Estimated by a model fitted to DFT

Formula	Symmetry	Case	Functional	Remark	Ε(-1/-3) above the valence band maximum [eV]
HfO2	Pca21	single F interstitial and the Sn_Hf substitutional defect on neighbouring sites	surrogate HSE06	shallow levels aren't counted	4.6